Learned estimates of DFT results for possibly hypothetical materials (not first-principles results)

InGaAs (In fraction 0.75)/CdSTe (Te fraction 0.3125) heterojunction grown on Zn0.5Cd0.5Te(001) by ML-HSE06 with spin–orbit coupling => predicted band gap Eg of CdS0.6875Te0.3125 1.15 eV
CdMgTe (Cd fraction 0.375)/Hg0.375Cd0.625Se0.5625Te0.4375 heterojunction grown on CdTe(001) by ML-HSE06 with spin–orbit coupling => predicted band gap Eg of Hg0.375Cd0.625Se0.5625Te0.4375 0.381 eV
AlAs0.5625Sb0.4375/In0.0625Al0.1875Ga0.75Sb on In0.9375Ga0.0625As(110) by ML-HSE06 with spin–orbit coupling => predicted band gap Eg of In0.0625Al0.1875Ga0.75Sb 0.76 eV
GaAlP (Ga fraction 0.4375)/InAlAs (In fraction 0.4375) heterojunction grown on Cd0.9375Mg0.0625S(110) by ML-HSE06 with spin–orbit coupling => predicted band gap Eg of In0.4375Al0.5625As 1.56 eV